Neural-network predictions (not first-principles results):

ML-HSE06 gives La$_{7}$Cr$_{3}$As$_{2}$S$_{11}$O$_{7}$ in P$\bar{1}$, no. 2 a predicted bandgap of 1.28 eV.

ML-r2SCAN predicts that Hf7Th14Zr2N2O43 in C2/m has a conduction-band effective mass of 2.9 m₀.

ML-r2SCAN predicts that Ca$_{7}$Y$_{15}$Fe$_{12}$Ir$_{7}$ in P4mm, no. 99 has a plasma frequency of 1.63 eV.

ML-r2SCAN gives a neutral missing Se atom in MgIn$_{2}$Ge$_{3}$Se$_{2}$ in C2, no. 5 (Se-rich limit) a formation energy E$_{f}$ of 3.36 eV.

ML-r2SCAN gives Ba6Y6Mg2Ti3Zn16Ga9 in C2/m a plasma frequency of 1.83 eV.

ML-r²SCAN+U gives Ba$_{2}$MnSn$_{2}$O$_{8}$ in C2/m, no. 12 (temperature: 300 K) a lattice thermal conductivity κ$_{l}$ in the absence of isotopic disorder of 8.3 W/m·K.

ML-r²SCAN+U predicts that MgMo2O4 in P-1 has a bulk elastic modulus of 151 GPa.

ML-r2SCAN gives Zr$_{2}$V in C2/m, no. 12 a plasma frequency of 2.37 eV.

ML-r²SCAN+rVV10 predicts that MgCdInGaSe$_{4}$S in P2$_{1}$2$_{1}$2$_{1}$, no. 19 (remark: without LO-TO splitting) has a highest-frequency Γ mode without LO–TO splitting of 365 cm^-1.

ML-RPBE gives a (112)-oriented Sc$_{2}$RuSnC surface in P4/mmm, no. 123 an O adsorption energy (RPBE) of -1.92 eV.

ML-r²SCAN+rVV10 with HSE06 band edges predicts that the high-temperature hexagonal BaAl$_{2}$O$_{4}$(0001)/rhombohedral Al$_{2}$O$_{3}$(0001) interface, coincidence cell 2 has a VBO (film − the substrate) of 0.21 eV.

ML-r2SCAN gives RhIn$_{5}$Ga$_{4}$ in C2/m, no. 12 a plasma frequency of 5.27 eV.

ML-r2SCAN gives ScB$_{2}$ in P6/mmm, no. 191 a bulk elastic modulus of 200 GPa.

ML-r²SCAN with HSE06 band edges gives O on S's site in Cu2ZnSiS4 in Pc (remark: further charges may be stable) a transition level ε(0/−) measured from the VBM of 2.68 eV.

ML-r2SCAN predicts that C$_{8}$H$_{6}$O$_{2}$ in P2$_{1}$/c, no. 14 has an ε$_{s}$ of 4.23.

ML-r²SCAN+rVV10 with HSE06 band edges gives an As-on-Mg antisite defect in Rb$_{2}$Mg$_{2}$BiAs in P4mm, no. 99 (remark: further charges may be stable) a transition level ε(+/0) measured from the VBM of 0.57 eV.

ML-r2SCAN gives Ba$_{2}$Eu$_{2}$SrPtO$_{8}$ in Pnma, no. 62 a conduction-band effective mass of 24.6 m₀.

ML-r2SCAN gives KSbPNO$_{8}$ in P$\bar{1}$, no. 2 a conduction-band effective mass of 3.2 m₀.

ML-r2SCAN gives ZrTaNbPt$_{8}$ in R$\bar{3}$m, no. 166 a predicted bandgap of 0.00 eV.

ML-r2SCAN gives YZr$_{2}$Sc$_{4}$Ag in R$\bar{3}$m, no. 166 a plasma frequency of 2.16 eV.

ML-r2SCAN predicts that a neutral N vacancy in Ta3Zn3N in Fd-3m (N-rich) has a formation energy E$_{f}$ of 3.60 eV.

ML-r²SCAN+rVV10 with HSE06 band edges predicts that a Sr(111) coating on quartz-structured SiO$_{2}$(0001) has an E$_{c}$ − E$_{F}$ at the interface of 0.81 eV.

ML-r2SCAN gives a (100)-oriented Y$_{2}$Be$_{2}$SnO$_{7}$ surface in P$\bar{4}$2$_{1}$m, no. 113 an E$_{vac}$ − E$_{VBM}$ of 6.17 eV.

ML-r2SCAN predicts that a (1$\bar{1}$0)-oriented Cu$_{2}$RuO$_{3}$ surface in P1, no. 1 has a specific surface energy of 0.88 J m-2.